Machine-learning estimates, not calculations

crystal, theory, work of interfacial separation [J m⁻²]
Fe4N (111) on Au (111), surrogate r2SCAN+rVV10, 3.34